# Output of a DFT surrogate (not simulated directly)

[ML-r2SCAN] Ta5Nb4Ga2 (space group C2/m, No. 12): unscreened Drude plasma frequency ħω_p = 3.4 eV
[ML-r2SCAN] TaMgAu (space group P21/m, No. 11): unscreened Drude plasma frequency ħω_p = 4.7 eV
[ML-r2SCAN] CaRhGe2 (space group Cmcm, No. 63): unscreened Drude plasma frequency ħω_p = 4.8 eV
[ML-r2SCAN] LaZn4InPd4Au4 (space group R-3m): unscreened Drude plasma frequency ħω_p = 5.1 eV